Estimated by a model fitted to DFT

compound  functional  remark  W_sep [J/m²]
Fddd TiGe2(010) on P63/mcm Nb5N6(0001)  ML-r2SCAN+rVV10  -  2.3
fcc Cu(111)/orthorhombic CaBr2(010)  ML-r2SCAN+rVV10  this method failed a lab check: work of separation  0.5
F-43m InP(110) on R-3m KDyS2(10-14)  ML-r2SCAN+rVV10  -  0.6
cubic ScPt3(110)/orthorhombic ScSi(010)  ML-r2SCAN+rVV10  -  4.9
monoclinic SrNb2O6(010)/cubic LiBr(100)  ML-r2SCAN+rVV10  -  0.8
cubic ThN(100)/orthorhombic PtGeSe(010)  ML-r2SCAN+rVV10  this method failed a lab check: work of separation  2.1
NaCl-type TmN(100)/orthorhombic GeAsSe(001)  ML-r2SCAN+rVV10  -  0.5
α-Ta(100)/CsCl-type HoMg(100)  ML-r2SCAN+rVV10  -  2.9